# A fitted model's guesses for materials that may not exist (not calculations)

Ti2RuCu2 (I4/mmm) / ML-DFT (r2SCAN) / ρ(300 K): 17.5 μΩ cm
Nb₇B₆C₃ (Cmmm, orthorhombic) / ML-DFT (r2SCAN) / ρ(300 K): 36.6 μΩ cm
SrAl2Si2 (P63/mmc) / ML-DFT (r2SCAN) / ρ(300 K): 60 μΩ cm
CsPd₂As₂ (I4/mmm, tetragonal) / ML-DFT (r2SCAN) / ρ(300 K): 35.3 μΩ cm
Sm3Ta5B6CSe2 (Pmc21) / ML-DFT (r2SCAN) / ρ(300 K): 45.6 μΩ cm
Li15Si4 (I-43d) / ML-DFT (r2SCAN) / ρ(300 K): 136 μΩ cm
ZrIn₂ (P6₃/mmc, hexagonal) / ML-DFT (r2SCAN) / ρ(300 K): 43.3 μΩ cm
Dy₂Mn₃Ge₂Ir₄Pd₂ (P6̄2m, hexagonal) / ML-DFT (r2SCAN) / ρ(300 K): 79 μΩ cm
TiNb₃WC₃ (P4/mmm, tetragonal) / ML-DFT (r2SCAN) / ρ(300 K): 20.1 μΩ cm
Y₄N₃Br (P3m1, trigonal) / ML-DFT (r2SCAN) / ρ(300 K): 46.4 μΩ cm
MoScC₂ (P2/m, monoclinic) / ML-DFT-PBEsol / ρ(300 K): 44.4 μΩ cm
NiPdGe (P-62m) / ML-DFT (r2SCAN) / ρ(300 K): 16.6 μΩ cm
ThCu₂Al₃ (P6/mmm, hexagonal) / ML-DFT (r2SCAN) / ρ(300 K): 17.8 μΩ cm
Ho₅Al₄ (P6₃/mcm, hexagonal) / ML-DFT-PBEsol / ρ(300 K): 153 μΩ cm
IrCu₂Zn (P4/mmm, tetragonal) / ML-DFT (r2SCAN) / ρ(300 K): 7.6 μΩ cm
Ni₁₅RhAl₄ (P4/mmm, tetragonal) / ML-DFT-PBEsol / ρ(300 K): 17.3 μΩ cm
ZnScN (Pbcm, orthorhombic) / ML-DFT-PBEsol / ρ(300 K): 20.6 μΩ cm
Ca₇MnAg₈As₈ (P2₁/m, monoclinic) / ML-DFT (r2SCAN) / ρ(300 K): 63 μΩ cm
Hf₇P₄ (C2/m, monoclinic) / ML-DFT-PBEsol / ρ(300 K): 92 μΩ cm
Sc₂MgTiC (P4/mmm, tetragonal) / ML-DFT (r2SCAN) / ρ(300 K): 65 μΩ cm
Ti2Al2V4Fe5 (C2/m) / ML-DFT (r2SCAN) / ρ(300 K): 54 μΩ cm
LiLa₃Sb₂Te₃O₄ (P6̄, hexagonal) / ML-DFT (r2SCAN) / ρ(300 K): 69 μΩ cm
Ti10Zn3In2C5 (P4/mmm) / ML-DFT (r2SCAN) / ρ(300 K): 37.2 μΩ cm
LaYCu2 (Amm2) / ML-DFT (r2SCAN) / ρ(300 K): 60 μΩ cm
ScSn₃Rh (P6̄2m, hexagonal) / ML-DFT (r2SCAN) / ρ(300 K): 43.6 μΩ cm
Sb₄Ir₃C₂S₄ (R3̄m, rhombohedral) / ML-DFT (r2SCAN) / ρ(300 K): 91 μΩ cm
Zr₂SnGe₂Te (Cmcm, orthorhombic) / ML-DFT-PBEsol / ρ(300 K): 23.2 μΩ cm
Mg₂RhIn₅ (P4/mmm, tetragonal) / ML-DFT (r2SCAN) / ρ(300 K): 13.9 μΩ cm
ordered Mg₀.₅Zn₀.₅In (Fm3̄m, cubic) / ML-DFT (r2SCAN) / ρ(300 K): 8.7 μΩ cm
LaThPb₆ (Fmmm, orthorhombic) / ML-DFT (r2SCAN) / ρ(300 K): 35.5 μΩ cm
Sn3Mo9H4Pd6 (C2) / ML-PBEsol+SOC / ρ(300 K): 91 μΩ cm
ScTaC (P3m1) / ML-DFT (r2SCAN) / ρ(300 K): 31.2 μΩ cm